# ML estimates for real and hypothetical materials (not calculations)

At the ML-r2SCAN meta-GGA level, Ca2Ta2SiRh2O12 in C2/c, No. 15 (300 K) shows a 50% quantile of the κL-weighted phonon frequency distribution of 59.0 1/cm.